Within ML-r²SCAN + SOC, Hf2CoIrSb2 (Pm) is found to have a valence-band spin-splitting coefficient α of 0.0952 eV Å.
Within ML-r²SCAN + SOC, NpLi3Ge2Se6 (P2/m, no. 10) is found to have a valence-band spin-splitting coefficient α of 0.0000 eV Å.
Within ML-r²SCAN + SOC, SrBa2Sb2 (P63/mmc, no. 194) is found to have a valence-band spin-splitting coefficient α of 0.0000 eV Å.
Within ML-r²SCAN + SOC, WCeO5 (P21/c, no. 14) is found to have a valence-band spin-splitting coefficient α of 0.0000 eV Å.
Within ML-r²SCAN + SOC, Cs2RbAl3F12 (F-43m) is found to have a valence-band spin-splitting coefficient α of 0.0227 eV Å.
PdK2Br3Cl (Amm2, no. 38) was studied in ML-r²SCAN + SOC, where its valence-band spin-splitting coefficient α equals 0.0668 eV Å.
ZnCaBaSbN (P21/m, no. 11) was studied in ML-r²SCAN + SOC, where its valence-band spin-splitting coefficient α equals 0.0000 eV Å.
C26H28O4 (P-1, no. 2) was studied in ML-r²SCAN + SOC, where its valence-band spin-splitting coefficient α equals 0.0000 eV Å.
Within ML-r²SCAN + SOC, Cd3SbI3 (Pm, no. 6) is found to have a valence-band spin-splitting coefficient α of 0.2560 eV Å.
Within ML-r²SCAN + SOC, ZnBa2AsP (Cmc21, no. 36) is found to have a valence-band spin-splitting coefficient α of 0.1504 eV Å.
Within ML-r²SCAN + SOC, C24H24N2O2 (P-1, no. 2) is found to have a valence-band spin-splitting coefficient α of 0.0000 eV Å.
KRbAgCl3 (P21/m) was studied in ML-r²SCAN + SOC, where its valence-band spin-splitting coefficient α equals 0.0000 eV Å.
Within ML-r²SCAN + SOC, Zr2HfF12 (I41/amd, no. 141) is found to have a valence-band spin-splitting coefficient α of 0.0000 eV Å.
Within ML-r²SCAN + SOC, VYO4 (I41/a, no. 88) is found to have a valence-band spin-splitting coefficient α of 0.0000 eV Å.
Within ML-r²SCAN + SOC, GaAgI2Br2 (P1, no. 1) is found to have a valence-band spin-splitting coefficient α of 0.1635 eV Å.
Within ML-r²SCAN + SOC, O28H32NiP2S2 (P-1, no. 2) is found to have a valence-band spin-splitting coefficient α of 0.0000 eV Å.
SrHfAs2O8 (C2/c, no. 15) was studied in ML-r²SCAN + SOC, where its valence-band spin-splitting coefficient α equals 0.0000 eV Å.
Within ML-r²SCAN + SOC, Sc3GaO6 (I41/a, no. 88) is found to have a valence-band spin-splitting coefficient α of 0.0000 eV Å.
HfInScS5 (C2/c, no. 15) was studied in ML-r²SCAN + SOC, where its valence-band spin-splitting coefficient α equals 0.0000 eV Å.
Within ML-r²SCAN + SOC, C15H12CdB4O4 (P-1, no. 2) is found to have a valence-band spin-splitting coefficient α of 0.0000 eV Å.
InScCaCl6 (Cm, no. 8) was studied in ML-r²SCAN + SOC, where its valence-band spin-splitting coefficient α equals 0.0747 eV Å.
Within ML-r²SCAN + SOC, Ba3AsN (P63/mmc, no. 194) is found to have a valence-band spin-splitting coefficient α of 0.0000 eV Å.
InRb3P2 (Ibam, no. 72) was studied in ML-r²SCAN + SOC, where its valence-band spin-splitting coefficient α equals 0.0000 eV Å.
TlKTeO3 (C2/c, no. 15) was studied in ML-r²SCAN + SOC, where its valence-band spin-splitting coefficient α equals 0.0000 eV Å.
Within ML-r²SCAN + SOC, Si18H18N8Cu (P-1) is found to have a valence-band spin-splitting coefficient α of 0.0000 eV Å.
Li4O3 (P63mc, no. 186) was studied in ML-r²SCAN + SOC, where its valence-band spin-splitting coefficient α equals 0.0000 eV Å.
Within ML-r²SCAN + SOC, CdCa2F6 (P-1, no. 2) is found to have a valence-band spin-splitting coefficient α of 0.0000 eV Å.
Within ML-r²SCAN + SOC, Hf2Tb2O5S2 (I4/mmm, no. 139) is found to have a valence-band spin-splitting coefficient α of 0.0000 eV Å.
PbVHfFr2F10 (P-1, no. 2) was studied in ML-r²SCAN + SOC, where its valence-band spin-splitting coefficient α equals 0.0000 eV Å.
Within ML-r²SCAN + SOC, NaK2RbCl4 (P2/m, no. 10) is found to have a valence-band spin-splitting coefficient α of 0.0000 eV Å.
HgCs4Cl6 (P4/mnc, no. 128) was studied in ML-r²SCAN + SOC, where its valence-band spin-splitting coefficient α equals 0.0000 eV Å.
Within ML-r²SCAN + SOC, Na2SHCl (P21/m, no. 11) is found to have a valence-band spin-splitting coefficient α of 0.0000 eV Å.